{"formula": "Pd2PtC6N3", "sg": "P422", "xc": "ML-DFT-r2SCAN", "ρ_calc [g cm⁻³]": 4.65}
{"formula": "Ba6Ge2Pt", "sg": "No. 189", "xc": "ML-DFT-r2SCAN", "Im ε_inter at ħω = 1 eV": 17.8}
{"formula": "Au2Mg3Pt", "sg": "No. 71", "xc": "ML-DFT-r2SCAN", "Im ε_inter at ħω = 2 eV": 12.0}
{"formula": "FeSc", "sg": "No. 166", "xc": "ML-r2SCAN+rVV10", "transverse wave speed cT [km/s]": 2.82}